Surrogate-model predictions

At the estimated r2SCAN+rVV10 level, Fm$\bar{3}$m TaC(100)/Pm$\bar{3}$m AuZn(110) shows a work of separation of 1.82 J/m².

At the estimated r2SCAN+rVV10 level, P4/mmm PdHg(101)/R$\bar{3}$ MgTiO$_3$(10$\bar{1}$4) (remark: this method failed a lab check: work of separation) shows a work of separation of 0.67 J/m².

At the estimated r2SCAN+rVV10 level, I-42d CuInS2(101) on F-43m InP(110) shows a work of separation of 0.95 J/m².

At the estimated r2SCAN+rVV10 level, R3c BiFeO$_3$(11$\bar{2}$0)/P2$_1$/c XeF$_4$(10$\bar{2}$) shows a work of separation of 1.14 J/m².

According to estimated r2SCAN+rVV10, Cmcm HfGe2(001) on Pm-3m HoHg(110) has a work of separation of 2.26 J/m².

According to estimated r2SCAN+rVV10, Im-3m W(110) on R3c Ag3AsS3(11-20) (remark: this method failed a lab check: work of separation) has a work of separation of 2.47 J/m².

According to estimated r2SCAN+rVV10, Cmc21 WP2(111) on P-3m1 Sm2O2S(0001) (remark: this method failed a lab check: work of separation) has a work of separation of 1.29 J/m².

According to estimated r2SCAN+rVV10, I4/mcm Cr5B3(101) on Fm-3m ScSe(100) has a work of separation of 2.53 J/m².

At the estimated r2SCAN+rVV10 level, P$\bar{3}$m1 NiTe$_2$(0001)/P$\bar{3}$m1 MgAl$_2$C$_2$(10$\bar{1}$1) (remark: this method failed a lab check: work of separation) shows a work of separation of 0.76 J/m².

At the estimated r2SCAN+rVV10 level, Fm$\bar{3}$m HfC(100)/Pnma GaO$_2$H(100) (remark: this method failed a lab check: work of separation) shows a work of separation of 0.7 J/m².

According to estimated r2SCAN+rVV10, Pbcn W$_2$C(101)/P$\bar{3}$m1 SrMg$_2$N$_2$(0001) (remark: this method failed a lab check: work of separation) has a work of separation of 2.8 J/m².

At the estimated r2SCAN+rVV10 level, P6/mmm NbAu2(10-11) on Fd-3m ScNi2(100) shows a work of separation of 3.46 J/m².

At the estimated r2SCAN+rVV10 level, P6/mmm YCu5(11-21) on Pnma BaCu2Se2(001) (remark: this method failed a lab check: work of separation) shows a work of separation of 2.65 J/m².

At the estimated r2SCAN+rVV10 level, I$\bar{4}$2m V$_3$S(110)/Immm Na$_2$PtO$_2$(010) (remark: this method failed a lab check: work of separation) shows a work of separation of 1.67 J/m².

At the estimated r2SCAN+rVV10 level, Zn(0001) on W2B(101) (CuAl2 structure) (remark: this method has passed no lab check, and failed one on pairs that react) shows a work of separation of 3.18 J/m².

At the estimated r2SCAN+rVV10 level, P2$_1$/m PbTi$_3$O$_7$(001)/Pbam Ca$_2$SnO$_4$(010) shows a work of separation of 1.59 J/m².

At the estimated r2SCAN+rVV10 level, P4132 Mo3Al2C(100) on Fm-3m HfN(100) shows a work of separation of 3.01 J/m².

According to estimated r2SCAN+rVV10, polar orthorhombic hafnia-type ZrO$_2$(210) covered by Ga(010) (remark: this method failed a lab check: a work of adhesion's change between two substrates) has a work of separation of 0.84 J/m².

According to estimated r2SCAN+rVV10, Cmcm ZrSi$_2$(001)/Pm$\bar{3}$m Sr$_3$SnO(100) has a work of separation of 1.47 J/m².

At the estimated r2SCAN+rVV10 level, Ru(0001) on SiC(11−20) (4H structure) (remark: this method failed its lab check) shows a work of separation of 4.11 J/m².

At the estimated r2SCAN+rVV10 level, Pm-3m LiTl(110) on F-43m CuCl(110) (remark: this method failed a lab check: work of separation) shows a work of separation of 0.92 J/m².

At the estimated r2SCAN+rVV10 level, Fd$\bar{3}$m ScNi$_2$(110)/P$\bar{3}$m1 TiTe$_2$(0001) shows a work of separation of 2.11 J/m².

According to estimated r2SCAN+rVV10, C2/c Pd$_5$B$_2$(201)/Pmmn TaNi$_3$(100) has a work of separation of 3.89 J/m².

At the estimated r2SCAN+rVV10 level, Pm$\bar{3}$m HoHg(100)/R3m KBrO$_3$(11$\bar{2}$0) (remark: this method failed a lab check: work of separation) shows a work of separation of 5.46 J/m².